PtBaO3 (P6_3cm), (11-20) face / ML-r²SCAN / ionisation energy: 3.8 eV
BaTiB2O6 (R-3), (10-14) face / ML-r²SCAN / ionisation energy: 6.2 eV
AlInSrO4 (Pnma), (001) face / ML-r2SCAN+rVV10 / ionisation energy: 5.8 eV
Bi8NbSb7O32 (P-1), (011) surface / ML-r²SCAN / ionisation energy: 6.3 eV
SiGeS4 (P-1), (011) face / ML-r2SCAN+rVV10 / ionisation energy: 6.6 eV
In2SiTe (I-42d), (110) surface / ML-r²SCAN / ionisation energy: 5.0 eV
PtPdNa2O4 (P2/m), (100) face / ML-r²SCAN / ionisation energy: 2.6 eV
Ag2BaGeS4 (I-42m), (001) face / ML-r2SCAN+rVV10 / ionisation energy: 5.4 eV
Al3BaAs3Te (Pmn2_1), (010) face / ML-r²SCAN / ionisation energy: 3.7 eV
W5Cu4O17 (P-1), (10-1) face / ML-r²SCAN / ionisation energy: 5.8 eV
LiAl3As2Se2 (P-4m2), (001) surface / ML-r2SCAN+rVV10 / ionisation energy: 4.2 eV
FeSeO3F (P2_1/c), (100) face / ML-r2SCAN+U / ionisation energy: 7.7 eV
Y5LuTl2Te10 (C2/m), (100) face / ML-r²SCAN / ionisation energy: 4.9 eV
Sn4Sr3RaH12F4 (Amm2), (140) face / ML-r2SCAN+rVV10 / ionisation energy: 4.3 eV
Cs2CaMgAs2 (P-4m2), (100) surface / ML-r2SCAN+rVV10 / ionisation energy: 2.8 eV
YCa4AsTe4 (I4/mmm), (001) face / ML-r²SCAN / ionisation energy: 4.3 eV